Machine-learning estimates for possibly hypothetical materials:

formula; symmetry; case; functional; remark; result
YMg4ScIr2Rh4; P4/mmm, No. 123; -; ML-r²SCAN; -; predicted VBM–CBM gap 0.00 eV
non-crystalline (GeO2)0.685(ZrO2)0.21(Ta2O5)0.066(Ga2O3)0.039; -; -; ML-r²SCAN+rVV10; a learned potential made the glass; Young's modulus 68 GPa
KTl4Cl5; Immm, No. 71; -; ML-r²SCAN+rVV10; -; electron effective mass 0.51 m_0
PuGe2; Fd-3m; -; ML-r²SCAN; -; shear elastic modulus 42.9 GPa
AgGa4; Cmcm, No. 63; (010) surface; ML-r²SCAN; -; γ_surf 0.56 J/m^2
Na2YWO4(PO4); Ibca, No. 73; -; ML-r²SCAN; -; K0 66 GPa
Ca2PbO4; Cc; -; ML-r²SCAN; -; ΔHf -2.30 eV atom⁻¹
ScHf2N3; P-3m1, No. 164; (10-10) surface; ML-r²SCAN; -; work function 3.28 eV